Compound & Space group & Functional & Effective electron mass in the c direction [m_0] \\
\hline
tetragonal HfGe$_{7}$Se$_{16}$ & P$\bar{4}$ & ML-r2SCAN+rVV10 & 0.74 \\
orthorhombic CaTi$_{2}$O$_{2}$(PO$_{4}$)$_{2}$ & Fdd2 & ML-r2SCAN & 3.0 \\